ML estimates for materials that may not exist (not simulated directly).

[ML-r²SCAN+rVV10] Ba9Sr23Sb2S29 in P4/mmm, T/K = 300: median phonon lifetime (heat-carrying modes) = 18.0 ps
[ML-r²SCAN+rVV10] Sc2CdS4 thiospinel, (1 1 0) face, from the bulk band edges: conduction band minimum below the vacuum level = 4.66 eV
[ML-r²SCAN+rVV10] BaSn3S4 in P4/mmm: splitting of the top two valence bands = 0.350 eV
[ML-r²SCAN+U] ordered Sr0.5Ca0.5Al1.5Ga0.5O4 in P-31m, T/K = 300: percent of heat-carrying phonon scattering due to four-phonon processes = 13.0
[ML-DFT (r2SCAN)] LaPO4 in I41/a, T/K = 300: lattice heat diffusivity = 2.50 mm²/s
[ML-DFT (r2SCAN)] Y4Lu3O10 in Cmmm: elastic constant C11 = 263 GPa
[ML-DFT (r2SCAN)] LaScB3 in Pm: bulk modulus (K) = 98 GPa
[ML-DFT (r2SCAN)] PtTi3S6 in R-3: worst-axis ρ_0λ = 48.3 ×10⁻¹⁶ Ω m²
[ML-DFT (r2SCAN)] Y10Hf4Ag4Sn6Mo in I4/mmm: lowest plasma frequency ω_p = 1.27 eV
[ML-r²SCAN+rVV10] titanium nitride (001)/tungsten monoboride (110) (remark: this method failed a lab check): work of adhesion (limited to the metal's work of cohesion) = 2.05 J m-2
[ML-r²SCAN shifted to the HSE06 gap] Sn15GeH64 in P1: static index of refraction (electronic only) = 1.75
[ML-hybrid DFT (HSE06)] SrB2O4 in Pbcn, Cl at the O position (Cl(O)) (remark: further charges may be stable): E_c − ε(+/0) = 1.93 eV